1. ZnSiF6 in R-3: ML-r2SCAN+U and HSE06 total infrared intensity 2629 km/mol
2. MnSc2TeS3 in P1, No. 1: ML-r2SCAN and HSE06 total infrared intensity 4128 km/mol
3. Y4Am2Si6O21 in P-1, No. 2: ML-r2SCAN meta-GGA total infrared intensity 26857 km/mol
4. Ba2MnPbO6 in C2/m, No. 12: ML-r2SCAN+U and HSE06 total infrared intensity 10988 km/mol
5. K3LiTl4F16 in P-1, No. 2: ML-r2SCAN meta-GGA total infrared intensity 4792 km/mol
6. Hg3AsS4Br in P6_3mc, No. 186: ML-r2SCAN+rVV10 and r2SCAN total infrared intensity 1933 km/mol
7. FeAs2Se4 in P-42m, No. 111: ML-r2SCAN and PBEsol+U total infrared intensity 1266 km/mol
8. SrPtAuF7 in P-1: ML-r2SCAN and HSE06 total infrared intensity 2086 km/mol
9. Ca2IrS2O2 in Cm, No. 8: ML-r2SCAN+rVV10 and r2SCAN total infrared intensity 4414 km/mol
10. LiCdAlTe3 in Cm: ML-r2SCAN+rVV10 and r2SCAN total infrared intensity 1384 km/mol
11. barium phosphide in Fd-3m, No. 227: ML-r2SCAN meta-GGA total infrared intensity 2234 km/mol
12. ZrGe2F8 in C2/m: ML-r2SCAN+rVV10 and r2SCAN total infrared intensity 4839 km/mol
13. Ca3LaEr2AgS8 in P1: ML-r2SCAN+rVV10 and r2SCAN total infrared intensity 6502 km/mol
14. manganese antimony telluride in C2/m, No. 12: ML-r2SCAN+rVV10 and PBEsol+U total infrared intensity 2339 km/mol
15. MgNiMnO4 in Cmmm, No. 65: ML-r2SCAN+U and HSE06 total infrared intensity 4867 km/mol
16. SrCoF5 in C2/c, No. 15: ML-r2SCAN+U and HSE06 total infrared intensity 2251 km/mol
17. SbMo3P2O14 in P-1, No. 2: ML-r2SCAN+U and HSE06 total infrared intensity 23260 km/mol
18. BaAg2GeF8 in P2/m: ML-r2SCAN and HSE06 total infrared intensity 2445 km/mol
19. Ba2InPuO6 in Fm-3m, No. 225: ML-r2SCAN and HSE06 total infrared intensity 8814 km/mol
20. Sc4Sn3S16O44 in P2_1/c, No. 14: ML-r2SCAN meta-GGA total infrared intensity 36499 km/mol
21. TiGePtO6 in C2/c: ML-r2SCAN meta-GGA total infrared intensity 11298 km/mol
22. AsSbSe in C2: ML-r2SCAN meta-GGA total infrared intensity 324 km/mol
23. Y2ScAlS6 in P2_1/c, No. 14: ML-r2SCAN meta-GGA total infrared intensity 7118 km/mol
24. Li4Al3Ge3O12Br in P-43n, No. 218: ML-r2SCAN meta-GGA total infrared intensity 12274 km/mol
25. K3CoF6 in C2/m: ML-r2SCAN+U and HSE06 total infrared intensity 2022 km/mol
26. K2PtS2 in Cmc2_1, No. 36: ML-r2SCAN meta-GGA total infrared intensity 701 km/mol
27. Li3AlI6 in Pna21: ML-r2SCAN meta-GGA total infrared intensity 2277 km/mol
28. YH4Co(HCO2)Cl2 in C2/c, No. 15: ML-r2SCAN+U+rVV10 and HSE06 total infrared intensity 4207 km/mol
29. Ca3Ga2Mn4O14 in C2, No. 5: ML-r2SCAN meta-GGA total infrared intensity 18802 km/mol
30. cesium oxalate in P2_1/c, No. 14: ML-r2SCAN meta-GGA total infrared intensity 3035 km/mol
31. Li2BeIrO4 in Pc: ML-r2SCAN meta-GGA total infrared intensity 5774 km/mol
32. MgTi12O26 in Cm, No. 8: ML-r2SCAN+U and HSE06 total infrared intensity 48618 km/mol